These calculated values have been blurred a little, so none is exact

approximate HSE run on zinc-blende AlAs (F-43m), migration of the Sn interstitial, +2 charge state finished: migration barrier in all three dimensions = 0.76 eV
approximate HSE run on rhombohedral perovskite AlLaO3, Mg_Al–H_i complex finished: binding energy (Mg_Al^{-1} + H_i^{+1} ⇌ (Mg_Al-H_i)^{0}, positive = bound) = 0.54 eV
approximate HSE run on C (Fd-3m), H_i–H_i complex finished: binding energy (Fermi energy at the conduction band edge, positive = bound) = -0.21 eV
approximate HSE run on m-HfO2, Nb_Hf–H_i complex finished: binding energy (Nb_Hf^{0} + H_i^{-1} ⇌ (Nb_Hf-H_i)^{-1}, positive = bound) = 0.45 eV
approximate HSE run on 4H-SiC, O_C–Ti_Si complex finished: charge-state transition level (0/+1) under the CBM = 0.91 eV
approximate HSE run on ZnGaInO4 (P2/m), N_O–W_In complex, an ordered alloy finished: binding energy (N_O^{0} + W_In^{+2} ⇌ (N_O-W_In)^{+2}, positive = bound) = 2.06 eV
approximate HSE run on alpha-Al2O3 (R-3c), Zn on Al's site next to Zn on Al's site finished: binding energy (Zn_Al^{0} + Zn_Al^{0} ⇌ (Zn_Al-Zn_Al)^{0}, positive = bound) = 0.37 eV
approximate HSE run on h-BN (P63/mmc), C on N's site next to Mg on B's site (remark: C_N–Mg_B(-2) has rearranged away from the named sites) finished: binding energy (C_N^{-1} + Mg_B^{-1} ⇌ (C_N-Mg_B)^{-2}, positive = bound) = -0.11 eV
approximate HSE run on wurtzite AlN, Ca_Al–Sc_Al complex finished: charge-state transition level (0/+1) referenced to the VBM = 0.75 eV
approximate HSE run on β-Si3N4 (P63/m), Al on Si's site next to B on Si's site finished: binding energy (neutral pair from neutral constituents, positive = bound) = 1.15 eV
approximate HSE run on 3C-GaP, Zn_Ga–V_P complex (remark: v_P can rearrange into a lower defect) finished: binding energy (neutral pair from neutral constituents, positive = bound) = 2.64 eV
approximate HSE run on wurtzite GaN, Fe_Ga–Sc_Ga complex finished: charge-state transition level (0/+1) under the CBM = 3.39 eV
approximate HSE run on sphalerite ZnTe, P_Te–P_Te complex finished: charge-state transition level (-2/0) referenced to the VBM = 0.04 eV
approximate HSE run on ZrHfO4 (Pc), La_Zr–H_i complex, an ordered alloy finished: charge-state transition level (0/+1) referenced to the VBM = 0.73 eV
approximate r²SCAN run on SnO2 (P42/mnm), Mg migration by the interstitial mechanism, rutile, charge +2 finished: migration energy along [0 0 1] = 0.04 eV
approximate HSE run on diamond cubic Si, Pt_Si–Se_Si complex finished: charge-state transition level (+1/+2) referenced to the VBM = 0.02 eV